1. Sc$_2$Ga$_5$BeB$_2$ (P4/mbm, #127): ML-r²SCAN enthalpy of formation -0.3 eV per atom
2. Zr$_3$Nb$_9$Co$_8$Si$_{28}$ (P$\bar{6}$2m, #189), (11$\bar{2}$0) surface plane: an ML model of the study of adsorption in HSE06 (starting from r²SCAN's structures) hybrid-DFT (HSE06) adsorption energy for *F -1.7 eV